Surrogate-model predictions

Task: estimate the ML-predicted r2SCAN+rVV10 result for a film of bcc V(100) on tetragonal WB(001).
Answer: ideal work of separation 5 J m-2

Q: What does ML-predicted r2SCAN+rVV10 give for MgWO4(010) (wolframite type) with an In(101) overlayer (remark: this method failed a lab check: a work of adhesion's change between two substrates)?
A: The ideal work of separation is 0.4 J m-2.

Q: What does ML-predicted r2SCAN+rVV10 give for a film of tetragonal Ba2Nb5O9(001) on cubic CdSe(110) (remark: this method failed a lab check: work of separation)?
A: The ideal work of separation is 0.8 J m-2.

Task: estimate the ML-predicted r2SCAN+rVV10 result for a film of TiSi2(111) [Fddd] on B2 YAg(111).
Answer: ideal work of separation 2.6 J m-2

Task: estimate the ML-predicted r2SCAN+rVV10 result for a film of fcc Pt(100) on orthorhombic YGe(001).
Answer: ideal work of separation 4.1 J m-2

Task: estimate the ML-predicted r2SCAN+rVV10 result for a film of hexagonal C(0001) on TaN(11-20) [P-62m].
Answer: ideal work of separation 0.5 J m-2

Task: estimate the ML-predicted r2SCAN+rVV10 result for a film of hexagonal MgB2(10-11) on hexagonal ZrB2(10-11).
Answer: ideal work of separation 4.9 J m-2

Task: estimate the ML-predicted r2SCAN+rVV10 result for a film of hexagonal SrAg5(0001) on cubic ZrC(100).
Answer: ideal work of separation 1.5 J m-2

Task: estimate the ML-predicted r2SCAN+rVV10 result for Pnma ZrPtGe(100) on I4/mcm Ni2B(101).
Answer: ideal work of separation 4.3 J m-2

Q: What does ML-predicted r2SCAN+rVV10 give for a film of monoclinic Ta6S(100) on B2 TiRe(110)?
A: The ideal work of separation is 4.5 J m-2.

Q: What does ML-predicted r2SCAN+rVV10 give for a film of NaTl-type LiGa(111) on cubic ScB12(100)?
A: The ideal work of separation is 2.2 J m-2.

Task: estimate the ML-predicted r2SCAN+rVV10 result for a film of bcc W(110) on tetragonal ScPO4(110) (remark: this method failed a lab check: work of separation).
Answer: ideal work of separation 1.3 J m-2